Estimates for ideal, clean interfaces

When P-3m1 NiTe2(0001) on Fm-3m Rh2P(111) is calculated with surrogate r2SCAN+rVV10, the work of separation (WoS) is 1.79 J m⁻².
When Ir₃Ge₇(100)/TiAlN₂(001) [rock salt (100)] is calculated with surrogate r2SCAN+rVV10, the work of separation (WoS) is 2.15 J m⁻².
When R-3m B13C2(01-12) on Fd-3m ZrW2(110) is calculated with surrogate r2SCAN+rVV10, the work of separation (WoS) is 5.05 J m⁻².
We ran surrogate r2SCAN+rVV10 on ZrRu(100)/Mo₂C(010) and found that its work of separation (WoS) is 4.63 J m⁻².